Task: estimate the ML-r2SCAN meta-GGA result for Al2AsN (space group P-4m2) (at 300 K).
Answer: percentage contribution of four-phonon processes to the scattering of heat-carrying phonons 5.7

Q: What does ML-r2SCAN meta-GGA give for U₆Si₅Bi₄S₂₅ (space group Cm, #8) (calculated at 300 K)?
A: The percentage contribution of four-phonon processes to the scattering of heat-carrying phonons is 9.

Q: What does ML-r2SCAN meta-GGA give for Zn₂SbI (space group I4̄2d, #122) (calculated at 300 K)?
A: The percentage contribution of four-phonon processes to the scattering of heat-carrying phonons is 29.

Q: What does ML-r2SCAN meta-GGA give for RbSrPO₄ (space group Pnma, #62) (calculated at 300 K)?
A: The percentage contribution of four-phonon processes to the scattering of heat-carrying phonons is 15.